Machine-learning estimates, not calculations

When the C_La-Zn_La complex in hexagonal La2O3 is calculated with ML-estimated HSE06 (remark: shallow levels aren't counted), the (-4/-5) level measured from the valence band maximum is 4.5 eV.

When Al at a site normally held by Ga with Na at a site normally held by In as its nearest neighbour in crystalline InGaZnO4, with Ga and Zn ordered in rows is calculated with estimated HSE06, the binding energy (attraction positive) for Al_Ga(0) + Na_In(-1) → Al_Ga–Na_In(-1) is 0.04 eV.